Machine-learning estimates, not calculations

Q: What does ML-HSE06 give for the C_O-O_i complex in α-quartz SiO2 (remark: shallow levels aren't counted)?
A: The ε(-1/-2) above the valence band maximum is 6.69 eV.